Estimated by a model fitted to DFT

Calculations on Al on interstitial sites in charge state +1 in GeO2 (rutile) with surrogate HSE06 yield a kinetic barrier to long-range diffusion of 1.66 eV.
Calculations on the Ga_O-Sn_Al pair in α-Al2O3 (R-3c) with ML-predicted HSE06 yield an association energy for Ga_O(-1) + Sn_Al(-1) → Ga_O–Sn_Al(-2) of 1.24 eV.
With ML-HSE06, we obtain for Fe on Ga's site next to Mo on Ga's site in β-Ga2O3 (remark: shallow levels aren't counted) an energy of the +3/+2 transition above the valence band top of 1.24 eV.
Calculations on a Mg atom occupying a Zr site paired with a N atom at an interstitial site in HfZrO4 (Pc) (an ordered alloy) with ML-HSE06 (remark: shallow levels aren't counted) yield a transition level for +2/+1 relative to the VBM of 1.13 eV.
Calculations on the Cl_O-Ga_In complex in bixbyite In2O3 (Ia-3) with ML-predicted HSE06 yield a reaction energy gain for Cl_O(+1) + Ga_In(0) → Cl_O–Ga_In(+1) of 0.41 eV.
With ML-predicted HSE06, we obtain for S occupying one N site next to the Cl-on-N substitution in BN (F-43m) (remark: shallow levels aren't counted) a position of the +3/+1 level above the VBM of 4.1 eV.
With ML-r2SCAN, we obtain for Se_i(0) in AlN (P63mc) (wurtzite) a migration barrier of 1.29 eV.
Calculations on oxygen substituting for carbon paired with a chromium atom at an interstitial site in diamond with ML-HSE06 yield a binding energy (positive if they attract) (Fermi level at mid-gap) of 4.09 eV.
With ML-estimated HSE06, we obtain for substitutional Br on the O sublattice next to a Be interstitial in wurtzite ZnO (remark: shallow levels aren't counted) a transition level below conduction band (+3/+1) of 0.19 eV.
With ML-predicted HSE06, we obtain for tellurium substituting for arsenic beside iodine substituting for arsenic in zinc-blende GaAs (F-43m) a binding energy (positive if they attract) (I_As(0) + Te_As(+1) → I_As–Te_As(+1)) of -0.01 eV.
Calculations on substitutional Sr on the Mo sublattice beside a C_Mo substitution in 2H-MoS2 (P63/mmc) with ML-predicted HSE06 (remark: shallow levels aren't counted) yield a thermodynamic 0/-1 level above the valence band of 0.45 eV.
With ML-HSE06, we obtain for the nearest-neighbour pair of the K_i defect and a single In atom replacing Si in hafnon (HfSiO4) a complex binding energy with E_F at the conduction band's bottom of 0.26 eV.
With estimated HSE06, we obtain for a Sb_C substitution paired with a C vacancy in 3C-SiC a binding energy (positive if they attract) (between neutral defects) of 1.97 eV.
Calculations on the Ba_Si-Sn_Zr pair in ZrSiO4 (I41/amd) with ML-estimated HSE06 yield a binding energy of the +1 complex of 0.74 eV.
Calculations on the interstitial Sb atom carrying total charge +5 in SnO (tetragonal) with surrogate HSE06 yield a migration barrier of 1.52 eV.
With ML-estimated r2SCAN meta-GGA, we obtain for migration of the vanadium interstitial in indium monophosphide (No. 216) (zinc-blende, doubly positive) a migration barrier of 1.34 eV.
With estimated HSE06, we obtain for Y at a site normally held by Ge in the first coordination shell of Be substituting for Si in zinc-blende SiGe (an ordered alloy) a fixed-charge binding energy for Be_Si(-2) + Y_Ge(+1) + 2 h⁺ → Be_Si–Y_Ge(+1) of 1.43 eV.
With ML-HSE06, we obtain for an extra Be atom between lattice sites adjacent to substitutional K on the Hf site in polar orthorhombic HfO2 a binding energy (positive if they attract) (K_Hf(0) + Be_i(+2) → K_Hf–Be_i(+2)) of 0.47 eV.
Calculations on a nearest-neighbor pair of a sodium atom at an interstitial site and an Ag_La substitution in hexagonal La2O3 (P-3m1) with ML-predicted HSE06 yield a E_B (neutral) of 4.71 eV.
Calculations on As_Ru bound to a nearest-neighbour Ru vacancy in Ru (hcp) with surrogate r2SCAN yield a migration barrier of 1.98 eV.
With estimated HSE06, we obtain for migration of interstitial Ge in ZnSe (F-43m) (zinc-blende, charge 0) a migration barrier of 0.66 eV.
Calculations on a complex of substitutional lutetium on the indium sublattice and substitutional antimony on the zinc sublattice in crystalline InGaZnO4, with Ga and Zn ordered in rows with surrogate HSE06 (remark: shallow levels aren't counted) yield a ε(+2/+1) − E_V of 2.1 eV.
With surrogate HSE06, we obtain for the first-neighbour pair formed by Ga occupying one Zr site and In on the Zr sublattice in baddeleyite (ZrO2) (remark: shallow levels aren't counted) a transition level above valence band (+1/0) of 0.42 eV.
With ML-predicted HSE06, we obtain for the Ag_W-Fe_W pair in bulk 2H-WS2 (remark: shallow levels aren't counted) a transition level above valence band (0/-1) of 0.43 eV.